Properties predicted by machine learning for possibly hypothetical materials (not first-principles results)

Calculations on the (010) surface of La2GeAs [#63] with ML-r2SCAN yield a work function of 3.38 eV.
Calculations on the (010) surface of Sr6AgAu2N [#14] with ML-r2SCAN yield a work function of 2.58 eV.
Calculations on the (111) surface of HfAl4C4 [#73] with ML-r2SCAN yield a work function of 4.13 eV.
With ML-RPBE, we obtain for the (11-20) surface of Cr5Si3B2 [#174] a work function of 4.40 eV.
Calculations on the (100) surface of Tb6Co2Al [Immm] with ML-r2SCAN yield a work function of 2.80 eV.
With ML-r2SCAN, we obtain for the (001) surface of Sr3Ga2Si3 [#63] a work function of 2.82 eV.
With ML-r2SCAN, we obtain for the (11-3) surface of Mo2NiRh6 [C2/m] a work function of 4.93 eV.
With ML-r2SCAN, we obtain for the (010) surface of ZrGe7 [Cmcm] a work function of 4.63 eV.
With ML-r2SCAN, we obtain for the (031) surface of SrCa5Pd6 [Immm] a work function of 2.73 eV.
Calculations on the (10-1) surface of Ni3SnP [#11] with ML-r²SCAN+rVV10 yield a work function of 4.72 eV.
With ML-PBEsol, we obtain for the (001) surface of LaY2Co2Ni6Ru [#115] a work function of 2.68 eV.
Calculations on the (103) surface of Y3Cr2N6 [#139] with ML-r2SCAN yield a work function of 3.60 eV.